Surrogate-model predictions

| Crystal | Theory | Remark | Work of separation [J/m²] |
|---|---|---|---|
| ScAlO3(100) (Pnma) covered by Bi12GeO20(110) (I23) | ML-estimated r²SCAN+rVV10 | - | 1.17 |
| Ti2GaC(0001) (P63/mmc) covered by Y3Ge5(001) (Fdd2) | ML-estimated r²SCAN+rVV10 | - | 3.47 |
| Fm-3m Co2FeSi(110) on I-42d CuGaSe2(101) | ML-estimated r²SCAN+rVV10 | this method failed a lab check: work of separation | 1.62 |
| NiO(100) (Fm-3m) covered by Si(110) (Fd-3m) | ML-estimated r²SCAN+rVV10 | - | 1.2 |
| Na2PtO2(011) (Immm) covered by IrGe(001) (Pnma) | ML-estimated r²SCAN+rVV10 | this method failed a lab check: work of separation | 0.95 |
| Cs2PtCl6(110) (Fm-3m) covered by Co2MnGa(110) (Fm-3m) | ML-estimated r²SCAN+rVV10 | this method failed a lab check: work of separation | 0.84 |
| MgSiAs2(001) (I-42d) covered by Mo2N(001) (I41/amd) | ML-estimated r²SCAN+rVV10 | this method failed a lab check: work of separation | 2.35 |
| Fm-3m Ca(110) on Fd-3m MgCu2(110) | ML-estimated r²SCAN+rVV10 | - | 1.99 |
| CuS(0001) (P63/mmc) covered by ScSi(001) (Cmcm) | ML-estimated r²SCAN+rVV10 | - | 2.07 |
| RuAl(110) on Al2SiO5(101) (andalusite structure) | ML-estimated r²SCAN+rVV10 | this method failed a lab check: a work of adhesion's change between two substrates | 1.03 |
| SrZn2P2(0001) (P-3m1) covered by Co(10-10) (P63/mmc) | ML-estimated r²SCAN+rVV10 | this method failed a lab check: work of separation | 2.09 |
| Sc(0001) bonded to N-ended TaN(11−21) (ε-TaN type) | ML-estimated r²SCAN+rVV10 | this method has passed no lab check, and failed one on pairs that react | 4.47 |